Learned estimates of DFT results for real and hypothetical materials.

Fm-3m MgSe(100) on P-4m2 InGaAs2(100) [zincblende (110)], fit 4 by ML-r2SCAN+rVV10 (remark: this method failed a lab check) => work of separation 0.53 J/m2